Estimated by a model fitted to DFT

VIr$_3$(111)/Ti$_2$O(0001) by ML-estimated r²SCAN+rVV10 → ideal work of separation (W$_{sep}$) 6.16 J m-2
P42/nmc Nb4O5(100) on P4/nmm BiOBr(001) by ML-estimated r²SCAN+rVV10 (remark: this method failed a lab check: work of separation) → ideal work of separation (W$_{sep}$) 0.75 J m-2
Ni(110)/V$_2$C(110) by ML-estimated r²SCAN+rVV10 → ideal work of separation (W$_{sep}$) 5.03 J m-2
Hf$_5$Al$_3$N(10$\bar{1}$0)/Ir(111) by ML-estimated r²SCAN+rVV10 → ideal work of separation (W$_{sep}$) 5.17 J m-2
Cr$_2$O$_3$(10$\bar{1}$1)/BaTiF$_6$(01$\bar{1}$2) by ML-estimated r²SCAN+rVV10 → ideal work of separation (W$_{sep}$) 0.89 J m-2
LaZn$_5$(10$\bar{1}$0)/LaSF(001) by ML-estimated r²SCAN+rVV10 (remark: this method failed a lab check: work of separation) → ideal work of separation (W$_{sep}$) 1.18 J m-2
YH$_2$(111)/ErMg(100) by ML-estimated r²SCAN+rVV10 → ideal work of separation (W$_{sep}$) 1.56 J m-2
PtCoO$_2$(11$\bar{2}$0)/InSb(100) by ML-estimated r²SCAN+rVV10 (remark: this method failed a lab check: work of separation) → ideal work of separation (W$_{sep}$) 1.62 J m-2
rock salt-type KCl(110) covered by CuZn(110) by ML-estimated r²SCAN+rVV10 (remark: this method failed a lab check: a work of adhesion's change between two substrates) → separation work 0.42 J m-2
Ta$_2$C(10$\bar{1}$0)/Ba$_3$In$_2$O$_6$(001) by ML-estimated r²SCAN+rVV10 (remark: this method failed a lab check: work of separation) → ideal work of separation (W$_{sep}$) 2.16 J m-2
Fd-3m LaRh2(111) on Pm-3m TmIn3(111) by ML-estimated r²SCAN+rVV10 → ideal work of separation (W$_{sep}$) 2.48 J m-2
VP(10$\bar{1}$0)/Tm(0001) by ML-estimated r²SCAN+rVV10 → ideal work of separation (W$_{sep}$) 3.3 J m-2